A fitted model's guesses for materials that may not exist

Task: estimate the ML-HSE06 result for substitutional Ge on the Al site in Al4Se7Sn [No. 7] (remark: further charges may be stable).
Answer: (+1/0) charge transition level above the VBM 1.72 eV

Task: estimate the ML-r2SCAN+rVV10 with HSE06 band edges result for substitutional Sm on the Ca site in Bi3Ca5F [No. 140] (remark: further charges may be stable; 4f levels left out).
Answer: (+1/0) charge transition level above the VBM 0.36 eV

Q: What does ML-HSE06 give for substitutional F on the S site in Cd2HgS2Se [No. 36] (remark: further charges may be stable)?
A: The (+1/0) charge transition level above the VBM is 1.39 eV.

Q: What does ML-DD-RSH-CAM give for H at an interstitial site in Al4MgP6Si [No. 113] (remark: further charges may be stable)?
A: The (+1/0) charge transition level above the VBM is 1.60 eV.

Q: What does ML-r2SCAN+rVV10 with HSE06 band edges give for substitutional Ta on the Sc site in InS3Sc [No. 36] (remark: further charges may be stable)?
A: The (+1/0) charge transition level above the VBM is 1.64 eV.

Q: What does ML-HSE06 give for In on Cd's site in CdGeAsP [I212121] (remark: further charges may be stable)?
A: The (+1/0) charge transition level above the VBM is 1.07 eV.

Task: estimate the ML-r2SCAN+rVV10 with HSE06 band edges result for substitutional N on the O site in O5PV [No. 85] (remark: further charges may be stable).
Answer: (+1/0) charge transition level above the VBM 0.86 eV

Q: What does ML-DD-RSH-CAM give for Sb vacancy in CdSiSb2 [I-42d] (remark: further charges may be stable)?
A: The (+1/0) charge transition level above the VBM is 0.09 eV.

Q: What does ML-r2SCAN with HSE06 band edges give for Cl on O's site in Ca2SnO4 [P21/c] (remark: further charges may be stable)?
A: The (+1/0) charge transition level above the VBM is 4.06 eV.

Task: estimate the ML-r2SCAN with HSE06 band edges result for substitutional F on the S site in AsCuGeS [No. 160] (remark: further charges may be stable).
Answer: (+1/0) charge transition level above the VBM 0.35 eV

Q: What does ML-HSE06 give for Y on Ba's site in Ba2Sb2O7 [Imma] (remark: further charges may be stable)?
A: The (+1/0) charge transition level above the VBM is 2.76 eV.

Q: What does ML-r2SCAN with HSE06 band edges give for Gd on La's site in LaOF [R-3m] (remark: further charges may be stable; 4f levels left out)?
A: The (+1/0) charge transition level above the VBM is 0.80 eV.

Q: What does ML-r2SCAN with HSE06 band edges give for substitutional Ti on the Ho site in BHoO3 [No. 62] (remark: further charges may be stable; 4f levels left out)?
A: The (+1/0) charge transition level above the VBM is 3.28 eV.

Q: What does ML-HSE06 give for H at an interstitial site in As2Ba [No. 7] (remark: further charges may be stable)?
A: The (+1/0) charge transition level above the VBM is 0.79 eV.

Task: estimate the ML-HSE06 result for a Te vacancy in SiTe2 [No. 72] (remark: further charges may be stable).
Answer: (+1/0) charge transition level above the VBM 0.04 eV

Task: estimate the ML-DD-RSH-CAM result for substitutional C on the B site in Al2B2CaO7 [No. 167] (remark: further charges may be stable).
Answer: (+1/0) charge transition level above the VBM 5.76 eV

Q: What does ML-HSE06 give for a Pt vacancy in H3KPtS [No. 205] (remark: further charges may be stable)?
A: The (+1/0) charge transition level above the VBM is 1.24 eV.

Task: estimate the ML-r2SCAN with HSE06 band edges result for substitutional La on the Sr site in Ba3O12SrW2Zn2 [No. 160] (remark: further charges may be stable).
Answer: (+1/0) charge transition level above the VBM 3.89 eV

Task: estimate the ML-HSE06 result for substitutional Ga on the Sc site in Ba2O6ScTa [No. 225] (remark: further charges may be stable).
Answer: (+1/0) charge transition level above the VBM 0.34 eV

Task: estimate the ML-r2SCAN+rVV10 with HSE06 band edges result for substitutional N on the S site in InS3Si [No. 162] (remark: further charges may be stable).
Answer: (+1/0) charge transition level above the VBM 0.52 eV

Task: estimate the ML-HSE06 result for substitutional C on the O site in Co2MgO4 [No. 62] (remark: further charges may be stable).
Answer: (+1/0) charge transition level above the VBM 1.65 eV

Q: What does ML-r2SCAN with HSE06 band edges give for O vacancy in BNbO4 [I41/a] (remark: further charges may be stable)?
A: The (+1/0) charge transition level above the VBM is 3.63 eV.

Q: What does ML-HSE06 give for a C vacancy in C2H10O3S [No. 14] (remark: further charges may be stable)?
A: The (+1/0) charge transition level above the VBM is 1.18 eV.

Task: estimate the ML-DD-RSH-CAM result for an O vacancy in Cd2Np2O7 [No. 12] (remark: further charges may be stable).
Answer: (+1/0) charge transition level above the VBM 3.24 eV